crystal; symmetry; system; method; result
Na8TiP4; Fd-3m; (111) facet, from the bulk band edges; ML-r2SCAN+rVV10; ionisation energy 2.92 eV
V4Ga2W3C2; I4/mmm; -; ML-r2SCAN; predicted VBM–CBM gap 0.00 eV